Properties predicted by machine learning for real and hypothetical materials.

Li4Ni(Nb2O7)F2 (space group #74)
functional: ML-r2SCAN+U
density: 4.18 g/cm³

La2Co3Zn (space group R-3m)
functional: ML-r2SCAN
density: 8.11 g/cm³